## BiSr2O2(AsO4) (space group Pnma)
ML-r²SCAN results
average electron effective mass: 1.08 m₀

## IrP2 (space group Fdd2)
ML-r²SCAN results
average electron effective mass: 0.83 m₀